Machine-learning estimates, not calculations

monoclinic HfO2 [P21/c], Y occupying one Hf site and Cu substituting for Hf side by side by estimated HSE06 -> pair binding energy at total charge -1 0.7 eV
4H-SiC [P63mc], Mg on C's site next to interstitial Cr by ML-estimated HSE06 (remark: shallow levels aren't counted) -> thermodynamic charge transition level (+2/+1) from the valence band 0.61 eV
α-Al2O3, complex of an extra K atom between lattice sites and Sr occupying one Al site at nearest-neighbour separation by ML-predicted HSE06 (remark: shallow levels aren't counted) -> ε(+1/0) referenced to the valence band edge 0.91 eV
β-Ga2O3, Ca on Ga's site next to P on Ga's site by estimated HSE06 -> complex binding energy for total charge -1 0.42 eV